ML-r²SCAN with HSE06 band edges gives Co2Si on a ZnO(000-1) substrate (remark: this method failed a lab check) an n-type Schottky barrier height of -0.11 eV. ML-r2SCAN meta-GGA predicts that triclinic FrF4 (space group P1) has an estimated band-gap energy of 2.17 eV. ML-DD-RSH-CAM predicts that Li on Mg's site in MgGa2O4 (space group P4122) (remark: further charges may be stable) has an ε(0/-1) − E_v of 2.43 eV. ML-r²SCAN+rVV10 with HSE06 band edges predicts that a mercury vacancy in rhombohedral HgAl2S4 (space group R-3m) (remark: further charges may be stable) has an ε(+1/0) − E_v of 0.34 eV. ML-r²SCAN with HSE06 band edges predicts that V3Si on an AlGaN2(000-1) substrate (remark: this method failed a lab check) has an n-type Schottky barrier height of 1.69 eV. ML-HSE06 hybrid DFT gives trigonal K6Rb3Ba2Hg4F21 (space group P31m) an estimated band-gap energy of 4.39 eV. ML-r2SCAN meta-GGA predicts that a tetragonal DyOBr(103) slab (space group P4/nmm) (from the bulk band edges) (remark: 4f levels left out) has an ionisation energy of 6.77 eV. an ML model of a dielectric-dependent hybrid with spin–orbit coupling gives Sr0.5Pb0.5ZrO3/Na0.5Ag0.5Nb0.25Sb0.75O3, strained to LaScO3 (001) (remark: this method failed a lab check) a valence band offset ΔE_v (positive if lower in Na0.5Ag0.5Nb0.25Sb0.75O3) of 0.61 eV.